{"compound": "lanthanum in silver at 650 K", "method": "ML-r2SCAN", "ΔG_seg at grain boundaries [eV]": -0.9}